Machine-learning estimates for known or invented materials (not simulated directly)

When a-Ni0.11As0.11Te0.78 is calculated with ML-r²SCAN with HSE06's shift (remark: a learned potential made the glass; this method failed a lab check), the predicted optical gap E_opt from Tauc extrapolation is 0.67 eV. When a-B0.57La0.43O1.5 is calculated with ML-r²SCAN with HSE06's shift (remark: a learned potential made the glass; this method failed a lab check), the predicted optical gap E_opt from Tauc extrapolation is 6.27 eV.